Estimated by a model fitted to DFT

Crystal; Theory; Remark; Work of separation [J/m²]
Fm-3m NiSi2(111) on Pnma BaBr2(101); estimated r²SCAN+rVV10; this method failed a lab check: work of separation; 0.38
HoTl (111)/TbHg (100) stack; estimated r²SCAN+rVV10; -; 2.6
Nb2GaC (0001)/SrCuAs (10-12) stack; estimated r²SCAN+rVV10; this method failed a lab check: work of separation; 2.57
Pt2B (0001)/Ni3Si (100) stack; estimated r²SCAN+rVV10; -; 4.48
PrH2 (111)/RbDyO2 (10-14) stack; estimated r²SCAN+rVV10; this method failed a lab check: work of separation; 0.96
Fm-3m ZrN(100) on R-3m RbPrSe2(10-11); estimated r²SCAN+rVV10; this method failed a lab check: work of separation; 0.48
AlTi4N3 (0001)/Er (0001) stack; estimated r²SCAN+rVV10; -; 3.31
TbMg (100)/NbAs2 (001) stack; estimated r²SCAN+rVV10; -; 3.6